Machine-learning estimates, not calculations

With ML-estimated r²SCAN+rVV10, we obtain for a film of cubic Au(100) on tetragonal BaSe3(101) (remark: this method failed a lab check: work of separation) an ideal work of separation (W_sep) of 0.95 J m⁻².
With ML-estimated r²SCAN+rVV10, we obtain for a film of tetragonal V3B2(100) on cubic AlAs(110) (remark: this method failed a lab check: work of separation) an ideal work of separation (W_sep) of 3.32 J m⁻².
Calculations on Pnma PtGe(101) on R-3m GeSb2Te4(0001) with ML-estimated r²SCAN+rVV10 (remark: this method failed a lab check: work of separation) yield an ideal work of separation (W_sep) of 0.92 J m⁻².
With ML-estimated r²SCAN+rVV10, we obtain for the interface between Ba(110) and WSi2(110) (molybdenum disilicide structure) (remark: this method has passed no lab check, and failed one on pairs that react) a separation work of 1.99 J m⁻².
With ML-estimated r²SCAN+rVV10, we obtain for a film of cubic Cu(110) on trigonal CaSb2O6(11-20) (remark: this method failed a lab check: work of separation) an ideal work of separation (W_sep) of 1.66 J m⁻².
With ML-estimated r²SCAN+rVV10, we obtain for Fm-3m KF(100) on I4/mmm Ba3In2O6(001) an ideal work of separation (W_sep) of 0.39 J m⁻².
Calculations on Pm-3m Ti3AlN(100) on Pbcm PbO(100) with ML-estimated r²SCAN+rVV10 (remark: this method failed a lab check: work of separation) yield an ideal work of separation (W_sep) of 0.72 J m⁻².
Calculations on a film of W(110) [Pm-3n] on hexagonal NbGe2(10-10) with ML-estimated r²SCAN+rVV10 yield an ideal work of separation (W_sep) of 5.18 J m⁻².
Calculations on P6/mmm LaCu2(10-11) on Cmcm ZrGe2(010) with ML-estimated r²SCAN+rVV10 yield an ideal work of separation (W_sep) of 2.73 J m⁻².
Calculations on a film of tetragonal Nb5Se4(100) on trigonal Co2AlSi2(01-11) with ML-estimated r²SCAN+rVV10 yield an ideal work of separation (W_sep) of 0.81 J m⁻².
With ML-estimated r²SCAN+rVV10, we obtain for a film of hexagonal PtSn(10-11) on tetragonal MoB(001) an ideal work of separation (W_sep) of 2.73 J m⁻².
Calculations on a film of cubic NbRh3(100) on tetragonal CdGeAs2(101) with ML-estimated r²SCAN+rVV10 (remark: this method failed a lab check: work of separation) yield an ideal work of separation (W_sep) of 2.86 J m⁻².
With ML-estimated r²SCAN+rVV10, we obtain for Mg(0001) on Ta2O5(110) (B-type pentoxide structure) (remark: this method failed a lab check: a work of adhesion's change between two substrates) a separation work of 1.19 J m⁻².
With ML-estimated r²SCAN+rVV10, we obtain for a film of cubic ThN(111) on cubic La(111) an ideal work of separation (W_sep) of 2.54 J m⁻².
Calculations on the interface between Os(0001) and Zr-terminated CaZrO3(010) (orthorhombic perovskite structure) with ML-estimated r²SCAN+rVV10 (remark: this method failed a lab check: a work of adhesion's change between two substrates) yield a separation work of 1.76 J m⁻².
Calculations on a film of tetragonal Mo2N(101) on cubic C(110) with ML-estimated r²SCAN+rVV10 (remark: this method failed a lab check: work of separation) yield an ideal work of separation (W_sep) of 5.85 J m⁻².
Calculations on a film of trigonal Ag2F(10-10) on tetragonal Zr3GeO8(101) with ML-estimated r²SCAN+rVV10 (remark: this method failed a lab check: work of separation) yield an ideal work of separation (W_sep) of 1.6 J m⁻².
Calculations on the interface between Co(0001) and Sr2TiO4(001) (K2NiF4 structure) with ML-estimated r²SCAN+rVV10 (remark: this method failed a lab check: a work of adhesion's change between two substrates) yield a separation work of 1.06 J m⁻².
Calculations on Fm-3m Au(110) on Pm-3m LiTl(110) with ML-estimated r²SCAN+rVV10 yield an ideal work of separation (W_sep) of 2.07 J m⁻².
With ML-estimated r²SCAN+rVV10, we obtain for a film of hexagonal NbN(10-11) on tetragonal SnO2(100) (remark: this method failed a lab check: work of separation) an ideal work of separation (W_sep) of 3.81 J m⁻².
With ML-estimated r²SCAN+rVV10, we obtain for Ca(001) on C-ended Ti3AlC(111) (antiperovskite structure) (remark: this method has passed no lab check, and failed one on pairs that react) a separation work of 2.32 J m⁻².
Calculations on a film of hexagonal Ru(0001) on monoclinic Pt3Si(10-1) with ML-estimated r²SCAN+rVV10 yield an ideal work of separation (W_sep) of 3.92 J m⁻².
With ML-estimated r²SCAN+rVV10, we obtain for Fm-3m K2O(111) on R-3m Bi4Te3(10-14) an ideal work of separation (W_sep) of 0.35 J m⁻².
With ML-estimated r²SCAN+rVV10, we obtain for a film of cubic CoSi2(110) on monoclinic BiVO4(010) (remark: this method failed a lab check: work of separation) an ideal work of separation (W_sep) of 1.22 J m⁻².
Calculations on a film of orthorhombic RuAs2(010) on rhombohedral Y6WO12(11-20) with ML-estimated r²SCAN+rVV10 yield an ideal work of separation (W_sep) of 1.11 J m⁻².
Calculations on a film of cubic Co2FeAl(111) on orthorhombic TiGe2(010) with ML-estimated r²SCAN+rVV10 yield an ideal work of separation (W_sep) of 3.52 J m⁻².
Calculations on a film of cubic MgPd(110) on tetragonal FePt(101) with ML-estimated r²SCAN+rVV10 yield an ideal work of separation (W_sep) of 3.14 J m⁻².
Calculations on a film of trigonal MgCl2(0001) on trigonal Li2CeP2(0001) with ML-estimated r²SCAN+rVV10 yield an ideal work of separation (W_sep) of 0.22 J m⁻².
With ML-estimated r²SCAN+rVV10, we obtain for Pnma CaTiO3(001) on P3121 GeO2(10-10) an ideal work of separation (W_sep) of 2.26 J m⁻².
With ML-estimated r²SCAN+rVV10, we obtain for a film of orthorhombic Ir2Si(100) on orthorhombic SrCaSi(001) (remark: this method failed a lab check: work of separation) an ideal work of separation (W_sep) of 2.74 J m⁻².
With ML-estimated r²SCAN+rVV10, we obtain for a film of tetragonal InGaSb2(112) [zincblende (110)] on cubic SnF3(100) an ideal work of separation (W_sep) of 0.44 J m⁻².
Calculations on a film of cubic MgAu(100) on cubic Lu2O3(100) with ML-estimated r²SCAN+rVV10 (remark: this method failed a lab check: work of separation) yield an ideal work of separation (W_sep) of 1.35 J m⁻².